Properties predicted by machine learning for materials that may not exist (not calculations):

* PrTaO4 (C2/c), Ta on Pr's site: ML-r2SCAN with HSE06 band edges (remark: further charges may be stable; 4f levels left out) transition level above valence band (+1/0) 4.76 eV
* orthorhombic Ba<sub>2</sub>BiFeSe<sub>5</sub> (Pnma, No. 62), (100)-oriented surface, from the bulk band edges: ML-r2SCAN+rVV10 ionization energy 5.41 eV
* monoclinic Lu<sub>2</sub>Cu<sub>4</sub>O<sub>5</sub> (P2<sub>1</sub>/m, No. 11): ML-r²SCAN electronic permittivity 5.91
* triclinic AuScGeS<sub>3</sub> (P-1, No. 2): ML-r²SCAN hole mass 0.54 m_e
* amorphous Co-Si (25 at.% Si, balance Co, density 2.468 g/cm³): ML-r2SCAN+rVV10 (remark: a learned potential made the glass) Young's modulus 210 GPa
* ScNi/InP (001) contact: ML-r²SCAN interface energy -1.02 J/m²
* hexagonal TiReB (P-62m, No. 189), (10-10)-oriented surface: ML-RPBE adsorption energy of CO by RPBE -2.47 eV
* cubic Sc<sub>12</sub>Ni<sub>6</sub>Ag (Im-3, No. 204), (310)-oriented surface: ML-GGA-PBEsol work function 3.39 eV
* cubic Ni<sub>2</sub>BeSi (Fm-3m, No. 225), (111)-oriented surface: ML-RPBE adsorption energy of O by RPBE -0.64 eV
* hexagonal lanthanum metal (La) (P6<sub>3</sub>/mmc, No. 194), zinc dissolved at low concentration: ML-r²SCAN heat of solution from its element -0.20 eV
* orthorhombic Ca<sub>3</sub>In<sub>5</sub>Si<sub>3</sub>Pd (Fmmm, No. 69), neutral missing palladium atom, palladium chemical potential at its upper limit: ML-r²SCAN formation energy 1.78 eV
* tetragonal ZrTi<sub>3</sub>Nb<sub>12</sub>C<sub>16</sub> (P4mm, No. 99), (110)-oriented surface: ML-r²SCAN surface energy 1.51 J/m2